Estimated by a model fitted to DFT

Crystal  Symmetry  System  Functional  E_bind (> 0 is attractive) for I(O) (q = -1) + Nb(Hf) (q = -1) -> (I(O)-Nb(Hf)) (q = -2) [eV]
monoclinic hafnium oxide  P21/c  I(O)–Nb(Hf) center  ML-predicted HSE06  0.83